{"compound": "SrNi3Ge2", "space_group": "P6_3/mmc", "method": "ML-DFT (r2SCAN)", "optical dielectric constant (imaginary part, 633 nm)": 11}
{"compound": "Ba3Ga2Ag3Ge4Pd3", "space_group": "R-3m", "method": "ML-DFT (r2SCAN)", "optical dielectric constant (imaginary part, 633 nm)": 13}
{"compound": "Ir2Pt3Rh6Au4", "space_group": "Pma2", "method": "ML-DFT (r2SCAN)", "optical dielectric constant (imaginary part, 633 nm)": 26}
{"compound": "SrRh2Ga", "space_group": "R-3m", "method": "ML-DFT (r2SCAN)", "optical dielectric constant (imaginary part, 633 nm)": 17}
{"compound": "Ti3MoMg2", "space_group": "Cmmm", "method": "ML-DFT (r2SCAN)", "optical dielectric constant (imaginary part, 633 nm)": 25}
{"compound": "Tb6P5", "space_group": "C2/m", "method": "ML-DFT (r2SCAN)", "optical dielectric constant (imaginary part, 633 nm)": 8}
{"compound": "Co3P2 (cobalt(II) phosphide)", "space_group": "C2/m", "method": "ML-DFT (r2SCAN)", "optical dielectric constant (imaginary part, 633 nm)": 22}
{"compound": "NbV3As5Se10", "space_group": "P4mm", "method": "ML-r2SCAN+rVV10", "optical dielectric constant (imaginary part, 633 nm)": 13}
{"compound": "LaSc2MgAu4", "space_group": "R-3m", "method": "ML-DFT (r2SCAN)", "optical dielectric constant (imaginary part, 633 nm)": 13}
{"compound": "LaNiRhP2", "space_group": "P4/nmm", "method": "ML-DFT (r2SCAN)", "optical dielectric constant (imaginary part, 633 nm)": 14}
{"compound": "HfRhPtIn", "space_group": "Pmm2", "method": "ML-DFT (r2SCAN)", "optical dielectric constant (imaginary part, 633 nm)": 18}
{"compound": "Ca6Mg3Zn", "space_group": "P21/m", "method": "ML-DFT (r2SCAN)", "optical dielectric constant (imaginary part, 633 nm)": 7}
{"compound": "Hf2Zr3In3", "space_group": "Immm", "method": "ML-DFT (r2SCAN)", "optical dielectric constant (imaginary part, 633 nm)": 22}
{"compound": "NiCu2Au", "space_group": "P4/mmm", "method": "ML-DFT (r2SCAN)", "optical dielectric constant (imaginary part, 633 nm)": 19}
{"compound": "Cu2Ni2SnGe", "space_group": "P-6", "method": "ML-r2SCAN+rVV10", "optical dielectric constant (imaginary part, 633 nm)": 18}
{"compound": "LiAl3Ga5Ru3Rh3Au", "space_group": "P-62m", "method": "ML-DFT (r2SCAN)", "optical dielectric constant (imaginary part, 633 nm)": 17}
{"compound": "YBiS", "space_group": "I4/mmm", "method": "ML-r2SCAN+rVV10", "optical dielectric constant (imaginary part, 633 nm)": 5}
{"compound": "ZrTi3Nb8Co5", "space_group": "R-3m", "method": "ML-DFT (r2SCAN)", "optical dielectric constant (imaginary part, 633 nm)": 33}
{"compound": "CaMg5Ni2", "space_group": "Immm", "method": "ML-DFT (r2SCAN)", "optical dielectric constant (imaginary part, 633 nm)": 16}
{"compound": "Fe2C", "space_group": "Pnnm", "method": "ML-DFT (r2SCAN)", "optical dielectric constant (imaginary part, 633 nm)": 21}
{"compound": "MoRu6Al5", "space_group": "Cmmm", "method": "ML-DFT (r2SCAN)", "optical dielectric constant (imaginary part, 633 nm)": 19}
{"compound": "Fe6GaB2", "space_group": "Immm", "method": "ML-DFT (r2SCAN)", "optical dielectric constant (imaginary part, 633 nm)": 21}
{"compound": "Zr2SbAs", "space_group": "P2_1/m", "method": "ML-DFT (r2SCAN)", "optical dielectric constant (imaginary part, 633 nm)": 17}
{"compound": "Sn3Ag", "space_group": "P63/mmc", "method": "ML-DFT (r2SCAN)", "optical dielectric constant (imaginary part, 633 nm)": 23}